At the ML-DFT (r2SCAN) level, the ThHf2SiO8(103) surface (space group I-42m, tetragonal) shows an IP of 6.77 eV.
At the ML-DFT (r2SCAN) level, the (100) surface of Fr3Ca2AlGaF13 (space group P21/c) shows an IP of 6.86 eV.
At the ML-DFT (r2SCAN) level, the (10-1) surface of Sc2SiO5 (space group P21/m) shows an IP of 7.23 eV.
At the ML-DFT (r2SCAN) level, a (110) slab of scandium uranium oxide Sc2UO6 (space group Immm, orthorhombic) shows an IP of 7.14 eV.
At the ML-r²SCAN+rVV10 level, a (110) slab of niobium vanadium oxide NbV3O10 (space group I4/mmm, tetragonal) shows an IP of 7.29 eV.
According to ML-DFT (r2SCAN), the (11-2) surface of KYGe2O6 (space group C2/c) has an IP of 6.43 eV.
According to ML-r²SCAN+U+rVV10, the (100) surface of MgIr2O4 (space group Fd-3m) has an IP of 4.47 eV.
At the ML-r²SCAN+U level, a (001) slab of barium calcium molybdenum oxide Ba3CaMo2O9 (space group C2, monoclinic) shows an IP of 2.13 eV.